Approximate values: calculated results with some random noise added.

[approximate r²SCAN] The per-defect segregation energy for the O/S co-substituted (21-30) GB in Ru (S at the small-Voronoi-volume site, O at the large-Voronoi-volume site) is about -1.60 eV.
Using approximate r2SCAN+rVV10 with HSE06 band edges, we find that the p-SBH for P4/mmm CuAu(001) on Im-3 IrAs3(100) (remark: this method failed a lab check: a barrier's change between two metals on one substrate) is -0.1 eV.
Applied to As on Si's site next to F on O's site in α-quartz SiO2 (P3221), approximate HSE gives the transition level ε(0/-2) measured from the VBM as about 6.9 eV.
The approximate r2SCAN+rVV10 with HSE06 band edges value of the valence band lineup (KrF2 measured from PbZrO3) for I4/mmm KrF2(112) on Pbam PbZrO3(100) is about -0.75 eV.
Method: approximate r²SCAN; property: 3D migration energy E_m (upper bound); structure: diffusion of the Li_Zn-V_Zn complex in ZnO (3- charge state) (remark: The guest and the vacancy have formal charges of one sign, so they may repel, and be kept together only by the definition); value: 1.73 eV.
Approximate r2SCAN (VASP, relaxed) predicts the ΔSBH for electrons for the Al_Si defect coordinated to 1 Ti and 4 Si at site 4 in plane 2 of Si/a-Ti0.50Si0.50 junction sample 4 to be 0.23 eV.
With approximate r²SCAN, the highest TS energy among impurity hops for diffusion of the Y_Hf-V_Hf complex in polar orthorhombic HfO2 (5- charge state) (remark: The r2SCAN search in the smaller supercell gave a path whose top lies 0.7 eV above this path's highest saddle in that same cell; The guest and the vacancy have formal charges of one sign, so they may repel, and be kept together only by the definition) is 2.91 eV.
For oxygen in iridium at 800 K, approximate r²SCAN gives the free energy change per solute atom on segregation from the bulk to grain boundaries as about -1.2 eV.
Based on approximate r²SCAN, the metastable transition level ε(+2/+1) measured from the VBM for an Al-site vacancy next to a substitutional Mg impurity at the Al site in rhombohedral LaAlO3 (#167) (remark: the host may rearrange around Mg_Al–v_Al(+2)) is estimated at about -0.5 eV.
